{"compound": "AlInCu2Te4", "space_group": "#121", "system": "P substitutional on Te", "method": "ML-r2SCAN+rVV10 with HSE06 band edges", "remark": "further charges may be stable", "acceptor level (-/0) above Ev [eV]": 0.1}
{"compound": "WVTi5TaO18", "space_group": "#2", "system": "O monovacancy", "method": "ML-HSE06", "remark": "further charges may be stable", "acceptor level (-/0) above Ev [eV]": 3.1}
{"compound": "Li2O2", "space_group": "P63/mmc", "system": "N on O's site", "method": "ML-r2SCAN with HSE06 band edges", "remark": "further charges may be stable", "acceptor level (-/0) above Ev [eV]": 3.2}
{"compound": "In2SrSe4", "space_group": "#70", "system": "C substitutional on Se", "method": "ML-r2SCAN+rVV10 with HSE06 band edges", "remark": "further charges may be stable", "acceptor level (-/0) above Ev [eV]": 1.5}
{"compound": "Rb3OI", "space_group": "#221", "system": "I self-interstitial", "method": "ML-DD-RSH-CAM", "remark": "further charges may be stable", "acceptor level (-/0) above Ev [eV]": 2.0}
{"compound": "NaScSe2", "space_group": "#19", "system": "Mg substitutional on Sc", "method": "ML-r2SCAN with HSE06 band edges", "remark": "further charges may be stable", "acceptor level (-/0) above Ev [eV]": 0.1}
{"compound": "Ca2Al3Ga3As4S4", "space_group": "Ima2", "system": "Ca vacancy", "method": "ML-DD-RSH-CAM", "remark": "further charges may be stable", "acceptor level (-/0) above Ev [eV]": 0.3}
{"compound": "LaYMgO4", "space_group": "P-3m1", "system": "Ni on Y's site", "method": "ML-r²SCAN", "remark": "further charges may be stable", "acceptor level (-/0) above Ev [eV]": 1.5}
{"compound": "AuGaS2", "space_group": "Cc", "system": "As on S's site", "method": "ML-HSE06", "remark": "further charges may be stable", "acceptor level (-/0) above Ev [eV]": 0.4}
{"compound": "ordered SnTe0.5Se0.5", "space_group": "#160", "system": "Sn monovacancy", "method": "ML-HSE06", "remark": "further charges may be stable", "acceptor level (-/0) above Ev [eV]": 0.0}
{"compound": "Mg3Se2S", "space_group": "#164", "system": "N substitutional on S", "method": "ML-r2SCAN+rVV10 with HSE06 band edges", "remark": "further charges may be stable", "acceptor level (-/0) above Ev [eV]": 0.3}
{"compound": "scandium oxyfluoride", "space_group": "#166", "system": "Ca substitutional on Sc", "method": "ML-DD-RSH-CAM", "remark": "further charges may be stable", "acceptor level (-/0) above Ev [eV]": 2.0}
{"compound": "hafnon (hafnium silicate)", "system": "Y substitutional on Hf", "method": "ML-PBE0", "remark": "further charges may be stable", "acceptor level (-/0) above Ev [eV]": 0.8}
{"compound": "GaSrSCl", "space_group": "#129", "system": "S monovacancy", "method": "ML-DD-RSH-CAM", "remark": "further charges may be stable", "acceptor level (-/0) above Ev [eV]": 1.9}
{"compound": "InCdCsF6", "space_group": "#85", "system": "antisite F on the Cs sublattice", "method": "ML-r2SCAN with HSE06 band edges", "remark": "further charges may be stable", "acceptor level (-/0) above Ev [eV]": 2.6}
{"compound": "Cu2ZnGeSe4", "space_group": "I-4", "system": "Se vacancy", "method": "ML-r2SCAN+rVV10 with HSE06 band edges", "remark": "further charges may be stable", "acceptor level (-/0) above Ev [eV]": 0.9}
{"compound": "AlZnSe2", "space_group": "#122", "system": "antisite Al on the Se sublattice", "method": "ML-r2SCAN with HSE06 band edges", "remark": "further charges may be stable", "acceptor level (-/0) above Ev [eV]": 1.5}
{"compound": "CdCo2SiTe2Se2", "space_group": "#31", "system": "Li substitutional on Cd", "method": "ML-r2SCAN+rVV10 with HSE06 band edges", "remark": "further charges may be stable", "acceptor level (-/0) above Ev [eV]": 0.1}
{"compound": "C3H7NO4", "space_group": "#33", "system": "antisite O on the C sublattice", "method": "ML-r2SCAN+rVV10 with HSE06 band edges", "remark": "further charges may be stable", "acceptor level (-/0) above Ev [eV]": 3.6}
{"compound": "Cs5Na3Mo4O16", "space_group": "P1", "system": "Na vacancy", "method": "ML-r2SCAN with HSE06 band edges", "remark": "further charges may be stable", "acceptor level (-/0) above Ev [eV]": 1.7}
{"compound": "K3NbS4", "space_group": "Pnma", "system": "W on Nb's site", "method": "ML-HSE06", "remark": "further charges may be stable", "acceptor level (-/0) above Ev [eV]": 3.1}
{"compound": "CuCsS", "space_group": "#62", "system": "S self-interstitial", "method": "ML-r2SCAN+rVV10 with HSE06 band edges", "remark": "further charges may be stable", "acceptor level (-/0) above Ev [eV]": 1.6}
{"compound": "Sc2O3", "space_group": "Ia-3", "system": "F on O's site", "method": "ML-DD-RSH-CAM", "remark": "further charges may be stable", "acceptor level (-/0) above Ev [eV]": 6.7}
{"compound": "AcI3", "space_group": "P63/m", "system": "I vacancy", "method": "ML-HSE06", "remark": "further charges may be stable", "acceptor level (-/0) above Ev [eV]": 3.6}
{"compound": "ordered Mg0.5Zn0.5Te", "space_group": "#115", "system": "Au substitutional on Zn", "method": "ML-DD-RSH-CAM", "remark": "further charges may be stable", "acceptor level (-/0) above Ev [eV]": 1.0}
{"compound": "Be3WN4", "space_group": "Pmn21", "system": "interstitial N", "method": "ML-HSE06", "remark": "further charges may be stable", "acceptor level (-/0) above Ev [eV]": 2.5}
{"compound": "Ca4ZrN4", "space_group": "P-1", "system": "interstitial N", "method": "ML-HSE06", "remark": "further charges may be stable", "acceptor level (-/0) above Ev [eV]": 1.5}
{"compound": "H8Pb2SN16O12", "space_group": "#3", "system": "N monovacancy", "method": "ML-DD-RSH-CAM", "remark": "further charges may be stable", "acceptor level (-/0) above Ev [eV]": 4.0}
{"compound": "GeS2", "space_group": "P21/c", "system": "B on S's site", "method": "ML-r2SCAN+rVV10 with HSE06 band edges", "remark": "further charges may be stable", "acceptor level (-/0) above Ev [eV]": 2.0}
{"compound": "CdBeSi2P4", "space_group": "#82", "system": "In substitutional on P", "method": "ML-r2SCAN with HSE06 band edges", "remark": "further charges may be stable", "acceptor level (-/0) above Ev [eV]": 1.3}
{"compound": "LiN2S2", "space_group": "#12", "system": "N monovacancy", "method": "ML-r2SCAN with HSE06 band edges", "remark": "further charges may be stable", "acceptor level (-/0) above Ev [eV]": 1.6}
{"compound": "Cu2ZnSiSe4", "space_group": "Pmn21", "system": "Li on Zn's site", "method": "ML-HSE06", "remark": "further charges may be stable", "acceptor level (-/0) above Ev [eV]": 0.1}